Compound & Symmetry & Case & Method & Remark & Result \\
\hline
tetragonal Ag$_{2}$Br$_{7}$K$_{3}$ & No. 139 & - & ML-HSE & - & predicted E$_{gap}$ 0.00 eV \\
Pmmn CuTe (001) on Pnma Sb$_{2}$Se$_{3}$ (101) & - & - & ML-r2SCAN+rVV10 with HSE06 band edges & this method failed a lab check & E$_{c}$ − E$_{F}$ at the interface 0.39 eV \\
hexagonal AlSe (10$\bar{1}$2) & No. 190 & - & ML-r2SCAN+rVV10 & - & specific surface energy 0.63 J/m^2 \\
Ti2Ni18Ge2Te3O35 & P-31m & - & ML-HSE & - & high-frequency dielectric constant 4.40 \\
tetragonal Cs$_{9}$Na$_{3}$O$_{16}$Rb$_{4}$Sn$_{4}$ & No. 88 & O vacancy & ML-DD-RSH-CAM & further charges may be stable & ε(0/−1) − E$_{v}$ 5.70 eV \\
triclinic N$_{4}$Nb$_{5}$ (1$\bar{1}$0) & No. 1 & - & ML-r²SCAN & - & WF 3.26 eV \\
tetragonal Li$_{6}$S$_{2}$Te & No. 139 & - & ML-r²SCAN & - & static k value 10.3 \\
UPtSn & P-62m & (11-20) surface & ML-r²SCAN & - & WF 3.82 eV \\
AgAuScInO4 & P-1 & - & ML-HSE & - & predicted E$_{gap}$ 2.06 eV \\
tetragonal Ca$_{2}$CuGe$_{4}$Ir$_{3}$ & No. 115 & - & ML-r²SCAN & - & predicted E$_{gap}$ 0.00 eV \\
P4/nmm Ta$_{2}$Se (001) on I$\bar{4}$2m Cu$_{2}$ZnSiTe$_{4}$ (001) & - & - & ML-r2SCAN+rVV10 with HSE06 band edges & this method failed a lab check & E$_{c}$ − E$_{F}$ at the interface 0.37 eV \\
LiNiRh & Cmcm & - & ML-r²SCAN & - & K$_{0}$ 126 GPa \\
amorphous Fe84Ga11Zr5 & - & - & ML-r²SCAN & a learned potential made the glass & formation energy 0.05 eV atom⁻¹ \\
NbRh$_{3}$ on a GaAs (001) substrate & - & - & ML-r²SCAN & - & interfacial energy per unit area (γ$_{int}$) 0.67 J/m^2 \\
tetragonal InIr$_{4}$La$_{2}$Sn$_{3}$ & No. 115 & one indium and one iridium atom with their lattice sites swapped, charge: 0 & ML-r²SCAN & - & site-exchange energy for two neighboring atoms 1.07 eV \\
monoclinic NiS$_{5}$Sc$_{2}$ & No. 5 & - & ML-r2SCAN+rVV10 & - & formation energy -1.41 eV atom⁻¹ \\
Cu2ZnGeS4 & Pmn21 & Ge on Cu's site & ML-DD-RSH-CAM & further charges may be stable & ε(0/−1) − E$_{v}$ 2.15 eV \\
a-La$_{2}$O$_{3}$-Y$_{2}$O$_{3}$ (molar ratio 64:36) & - & - & ML-r2SCAN with HSE06's shift & a learned potential made the glass; this method failed a lab check & predicted band gap energy by the Tauc method 4.98 eV \\
amorphous Zr55Ti25Li20 oxide & - & - & ML-r2SCAN+rVV10 & a learned potential made the glass & volumetric mass density 4.72 g/cm^3 \\
triclinic BeGe$_{2}$O$_{2}$Se$_{5}$Zn & No. 2 & - & ML-r²SCAN & - & hole effective mass m$_{h}$* 0.98 m_0 \\
tetragonal As$_{4}$BBe$_{3}$ & No. 121 & - & ML-r²SCAN & - & K$_{0}$ 90 GPa \\
CaSnO$_{3}$/Na$_{0.5}$Ag$_{0.5}$TaO$_{3}$ heterostructure grown on Sr$_{0.5}$Pb$_{0.5}$Zr$_{0.25}$Ge$_{0.75}$O$_{3}$(001) & - & - & an ML model of a dielectric-dependent hybrid with spin–orbit coupling & this method failed a lab check & barrier height for electrons going from CaSnO$_{3}$ to Na$_{0.5}$Ag$_{0.5}$TaO$_{3}$ -0.50 eV \\
Au(001) on Na2O(110) (antifluorite structure) & - & - & ML-r2SCAN+rVV10 with HSE06 band edges & - & E$_{c}$ − E$_{F}$ at the interface 1.60 eV \\
triclinic Rb$_{2}$Se$_{10}$SiSn$_{2}$Zn$_{3}$ & No. 2 & at 300 K & ML-r2SCAN+rVV10 & - & isotopically pure lattice thermal conductivity 0.46 W/(m K) \\